Estimates for ideal, clean interfaces

Pm-3m TaIr3(111) on P42/mnm MgF2(101) by estimated r²SCAN+rVV10 (remark: this method failed a lab check: work of separation) => work of separation 1.16 J/m2
Cu(001) on Ti-ended Ti5Si3(0001) (Mn5Si3 structure) by estimated r²SCAN+rVV10 (remark: this method has passed no lab check, and failed one on pairs that react) => work of separation 3.61 J/m2
cubic HoRh(111)/cubic GaAs(111)A by estimated r²SCAN+rVV10 (remark: this method failed a lab check: work of separation) => work of separation 2.58 J/m2
Pt(001)/TaB(111) (CrB structure) stack by estimated r²SCAN+rVV10 (remark: this method has passed no lab check, and failed one on pairs that react) => work of separation 5.57 J/m2
Im-3m Fe(100) on Pm-3m ZrRh3(110) by estimated r²SCAN+rVV10 => work of separation 4.36 J/m2
tetragonal CrO2(100)/cubic YAg(111) by estimated r²SCAN+rVV10 => work of separation 3.8 J/m2
F-43m InSb(110) on P42/mnm SnO2(100) by estimated r²SCAN+rVV10 => work of separation 0.82 J/m2
tetragonal Ta2Si(101)/tetragonal NbP(101) by estimated r²SCAN+rVV10 => work of separation 3.78 J/m2